Predictions of a model fitted to DFT for known or invented materials (not first-principles results):

## Sr₂Sn₄IrPt₄ [#123]
ML-r2SCAN, quasi-harmonic to first order results
mean linear thermal expansion at 300 K by r2SCAN: 12.1 10⁻⁶/K

## KLiSn₂Te₃ [#129]
ML-rev-vdW-DF2 results
predicted band gap: 0.30 eV